ML estimates for known or invented materials:

formula  space group  method  remark  result
K2SrCoO4  I-42m  ML-r²SCAN+U  -  mean atomic volume 16.5 A^3/atom
HoI3O9  P21/c, No. 14  ML-r²SCAN+SOC  4f levels left out  band gap Eg including spin-orbit coupling (r2SCAN) 4.03 eV